Rough figures, taken from calculations and perturbed at random

β-Ga2O3, germanium atom occupying a gallium site next to a Si_Ga substitution
functional: approximate HSE06
remark: at or just beyond a band edge in HSE06
transition level above valence band (+2/0): 3.52 eV

α-Al2O3, nearest-neighbour pair of Zr on the Al sublattice and Zr at a site normally held by Al
functional: approximate HSE06
transition level for +2/+1 relative to the VBM: 4.92 eV

wurtzite AlN, complex of Mg occupying one Al site and substitutional Hf on the Al site at nearest-neighbour separation
functional: approximate HSE06
0/-1 level below the conduction band minimum: 0.32 eV

4H-SiC (space group P63mc), C on the Si site next to O at a C site
functional: approximate HSE06
binding energy (positive if they attract) (C_Si(0) + O_C(+2) → C_Si–O_C(+2)): 1.26 eV